ML-r2SCAN gives RhSnGaSc3Mg3 in Imm2, no. 44 a N(EF) of 0.464 per eV per atom.
ML-r2SCAN predicts that GaPdCoLa2 in Imm2, no. 44 has a magnon band width of 222 meV.
ML-r2SCAN gives Ag4Mg5Ba2 in Fmmm, no. 69 a wavelength of the reflectance dip of 525 nm.
ML-r2SCAN predicts that Pt3MgLa2 in R-3m, no. 166 has an interband imaginary permittivity ε″ at 0.75 eV of 43.7.